Predictions of a model fitted to DFT for possibly hypothetical materials (not simulated directly)

At the ML-r2SCAN+rVV10 level, ordered NaBeAs0.5P0.5 in P-6m2, no. 187 shows an effective mass of conduction electrons within the a–b plane of 0.55 m_e.